{"formula": "BeSnN2", "sg": "I41/amd, #141", "xc": "ML-r2SCAN+rVV10", "Young's modulus [GPa]": 330}
{"formula": "AgSiO3", "sg": "Pmma, #51", "xc": "ML-r2SCAN+rVV10", "Young's modulus [GPa]": 71}
{"formula": "CdMo3Re3Sn8", "sg": "R3", "xc": "ML-r2SCAN+rVV10", "Young's modulus [GPa]": 159}
{"formula": "TlPd2Sn2", "sg": "C2/m", "xc": "ML-r²SCAN", "Young's modulus [GPa]": 61}
{"formula": "Y2Co3Ga9", "sg": "C2/c", "xc": "ML-r²SCAN", "Young's modulus [GPa]": 185}
{"formula": "GaZrO3", "sg": "P-3, #147", "xc": "ML-r²SCAN", "Young's modulus [GPa]": 124}
{"formula": "DyBiSe3", "sg": "R3m, #160", "xc": "ML-r2SCAN+D4", "Young's modulus [GPa]": 50}
{"formula": "HfNbP", "sg": "Pnma, #62", "xc": "ML-r²SCAN", "Young's modulus [GPa]": 280}